Machine-learning estimates, not calculations

monoclinic HfO2 in P21/c, Ta on Hf's site next to W on Hf's site | ML-predicted HSE06 | reaction energy gain for Ta_Hf(-1) + W_Hf(-1) + e⁻ → Ta_Hf–W_Hf(-3) 0.18 eV